# Approximate values from a learned model for known or invented materials (not first-principles results)

Ba1 Er2 Se4 [Pnma, No. 62] by ML-r2SCAN and r2SCAN+rVV10 => static dielectric constant 14.3
O6 Si1 Sr2 Ti1 [P-1, No. 2] by ML-r2SCAN => static dielectric constant 30.4
Ruddlesden-Popper SrHo2Al2O7 by ML-r2SCAN => static dielectric constant 21.7
BeP2 [C2221] by ML-r2SCAN => static dielectric constant 9.1
Ba3 Cd4 Sn1 Te8 [R3m, No. 160] by ML-r2SCAN+rVV10 => static dielectric constant 19.1
Bi4 O18 Sb2 Sr3 [P321, No. 150] by ML-r2SCAN => static dielectric constant 11.1
H2 Ni1 O2 [Immm, No. 71] by ML-r2SCAN+U => static dielectric constant 6.6
SrWO3F2 [Pmn21] by ML-HSE06 => static dielectric constant 14.5
BaHgF4 [C2/c] by ML-r2SCAN+rVV10 and HSE06 => static dielectric constant 9.5
Ag1 F6 P1 Zn1 [P-31c, No. 163] by ML-r2SCAN+U and HSE06 => static dielectric constant 6.54
Cr1 O7 Pb2 Te1 [P21/c, No. 14] by ML-r2SCAN => static dielectric constant 20.3
Cr1 F6 Rb3 [C2/m, No. 12] by ML-r2SCAN+U and HSE06 => static dielectric constant 6.19
Ca3 Ga2 O14 Si4 [P1, No. 1] by ML-r2SCAN => static dielectric constant 10.6
Hf3 Mn6 O28 Ti6 [Cmmm, No. 65] by ML-r2SCAN+U and HSE06 => static dielectric constant 31.2
BaMg3FeReF13 [R-3m] by ML-r2SCAN+U and HSE06 => static dielectric constant 8.3
Ag2 Ba1 Ge1 S2 Se2 [C2, No. 5] by ML-r2SCAN and r2SCAN+rVV10 => static dielectric constant 12.0
Ca7 K1 O14 Ru2 Tm1 [P-1, No. 2] by ML-r2SCAN => static dielectric constant 16.5
F6 Mg2 Mn1 [P42/mnm, No. 136] by ML-r2SCAN and HSE06 => static dielectric constant 5.67
Rb3NpO4(OH)2·3H2O [C2/c, No. 15] by ML-r2SCAN => static dielectric constant 7.2
Ba3 In1 Se6 Sm1 [R-3c, No. 167] by ML-r2SCAN and r2SCAN+rVV10 => static dielectric constant 14.8
O26 Si4 Sr3 Ta6 [P-62m, No. 189] by ML-r2SCAN => static dielectric constant 46.4
Sr14Ta3PClO22 [P-1] by ML-r2SCAN => static dielectric constant 19.7
Bi1 Ir1 Zr1 [F-43m, No. 216] by ML-r2SCAN => static dielectric constant 24.6
CaMo3O7 [Pnma] by ML-PBEsol+U => static dielectric constant 15.3
Ga2 O6 Sn1 Sr1 [R-3, No. 148] by ML-r2SCAN => static dielectric constant 10.5
BiIn3Te6 [P-1] by ML-r2SCAN and r2SCAN+rVV10 => static dielectric constant 25.6
Al1 F6 Y1 [R-3, No. 148] by ML-r2SCAN => static dielectric constant 5.65
manganese metavanadate [C2/c, No. 15] by ML-r2SCAN+U and HSE06 => static dielectric constant 8.8
Mg1 Se2 Zn1 [Pnma, No. 62] by ML-r2SCAN and r2SCAN+rVV10 => static dielectric constant 8.3
Br1 P3 S12 Sr5 [P63/m, No. 176] by ML-r2SCAN => static dielectric constant 9.6
B2 Ca2 Mg1 O6 [C2/m, No. 12] by ML-r2SCAN => static dielectric constant 12.6
Cl4 Mg1 Na2 [Pbam, No. 55] by ML-r2SCAN => static dielectric constant 7.3